Output of a DFT surrogate for materials that may not exist (not calculations).

With ML-r²SCAN+rVV10, we obtain for the (001) surface of GaSF (Pbca) an ionization potential of 7.9 eV.
With ML-r²SCAN+rVV10, we obtain for amorphous Ta2O5-TiO2-La2O3-BaO (24.5 mol% Ta2O5, 15.4 mol% La2O3 and 14 mol% BaO, balance TiO2) (remark: a learned potential made the glass) a formation energy per atom of -3.4 eV/atom.